{"compound": "amorphous Hf76Mg20Y4 oxide", "method": "ML-r²SCAN with HSE06's shift", "remark": "a learned potential made the glass; this method failed a lab check", "predicted Tauc gap [eV]": 5.56}